Machine-learning estimates, not calculations

Calculations on a F–Re defect pair (F_i–Re_C) in 4H-SiC with estimated HSE06 (remark: shallow levels aren't counted) yield a double donor level (+2/+1) below Ec of 1.68 eV. Calculations on V_Ga-mediated K_Ga diffusion in wurtzite GaN [P63mc, No. 186] (q = -5) with ML-predicted HSE06 yield a migration barrier of 2.5 eV. With ML-estimated HSE06, we obtain for a H–Si defect pair (H_i–Si_O) in monoclinic HfO2 an association energy (energy released on pairing) for (Si_O-H_i)^{+5} from Si_O^{+4} + H_i^{+1} of -0.24 eV. With surrogate HSE06, we obtain for a W–Si defect pair (WAl–SiAl) in wurtzite AlN [P63mc, No. 186] an association energy (energy released on pairing) for (Si_Al-W_Al)^{+2} from Si_Al^{+1} + W_Al^{+1} of -0.42 eV. Calculations on a Fe–C defect pair (FeAl–CAl) in α-Al2O3 with ML-estimated HSE06 yield an association energy (energy released on pairing) for (C_Al-Fe_Al)^{+1} from C_Al^{+1} + Fe_Al^{0} of 0.54 eV. Calculations on a H–Br defect pair (H_i–Br_N) in β-Si3N4 with ML-estimated HSE06 (remark: shallow levels aren't counted) yield a transition level (+1/-1) below Ec of 1.6 eV. With ML-predicted HSE06, we obtain for a Zr–Mn defect pair (ZrGa–MnGa) in 3C-GaP an association energy (energy released on pairing) for (Mn_Ga-Zr_Ga)^{-1} from Mn_Ga^{-1} + Zr_Ga^{0} of 0.55 eV. With estimated HSE06, we obtain for a Mn–Zr defect pair (Mn_i–Zr_Cd) in zinc-blende CdTe [F-43m, No. 216] an association energy (energy released on pairing) for (Zr_Cd-Mn_i)^{+1} from Zr_Cd^{+2} + Mn_i^{0} + e⁻ of 0.46 eV. Calculations on V_Si-mediated Se_Si diffusion in diamond-cubic Si [Fd-3m, No. 227] (q = -1) with surrogate HSE06 yield a migration barrier of 1.75 eV. Calculations on Zn on Ga's site next to interstitial Cu in beta-Ga2O3 [C2/m] with estimated HSE06 (remark: shallow levels aren't counted) yield a double donor level (+2/+1) above Ev of 0.34 eV. Calculations on a Li–As defect pair (Li_i–As_Si) in α-quartz SiO2 with estimated HSE06 yield an association energy (energy released on pairing) for neutral pair from neutral constituents of 4.89 eV. Calculations on a Mg–B defect pair (MgIn–BIn) in bixbyite In2O3 with ML-predicted HSE06 yield an association energy (energy released on pairing) for (B_In-Mg_In)^{-1} from B_In^{0} + Mg_In^{-1} of 0.07 eV. Calculations on an Y–Sc defect pair (YHf–ScHf) in HfZrO4 [Pc, No. 7] (alloy in an ordered configuration) with ML-estimated HSE06 yield an association energy (energy released on pairing) for (Sc_Hf-Y_Hf)^{+1} from Sc_Hf^{+1} + Y_Hf^{0} of 0.96 eV. Calculations on a Ni–Be defect pair (NiC–BeC) in C [Fd-3m, No. 227] with ML-predicted HSE06 yield an association energy (energy released on pairing) for (Be_C-Ni_C)^{-1} from Be_C^{-1} + Ni_C^{0} of 3.78 eV. Calculations on O on Ge's site next to interstitial Be in diamond-cubic Ge [Fd-3m] with estimated HSE06 (remark: shallow levels aren't counted) yield a transition level (+2/0) above Ev of 0.16 eV. With ML-predicted HSE06, we obtain for F on O's site next to N on O's site in cubic Sc2O3 [Ia-3] (remark: shallow levels aren't counted) an acceptor level (0/-1) above Ev of 5.54 eV. With ML-predicted HSE06, we obtain for As on O's site next to Mg on Zr's site in monoclinic ZrO2 [P21/c] an association energy (energy released on pairing) for (As_O-Mg_Zr)^{+5} from As_O^{+5} + Mg_Zr^{0} of 3.77 eV. Calculations on C on Zn's site next to interstitial Cu in wurtzite ZnO [P63mc] with ML-estimated HSE06 yield an association energy (energy released on pairing) for (C_Zn-Cu_i)^{+1} from C_Zn^{0} + Cu_i^{+1} of 1.36 eV. With ML-HSE06, we obtain for a Cu–Li defect pair (Cu_i–Li_La) in rhombohedral LaAlO3 an association energy (energy released on pairing) for neutral pair from neutral constituents of 8.23 eV. Calculations on a Mn–Ta defect pair (Mn_i–Ta_Zn) in InGaZnO4 [P2/m, No. 10] (alloy in an ordered configuration) with ML-HSE06 yield an association energy (energy released on pairing) for (Ta_Zn-Mn_i)^{+4} from Ta_Zn^{+3} + Mn_i^{+1} of -0.84 eV.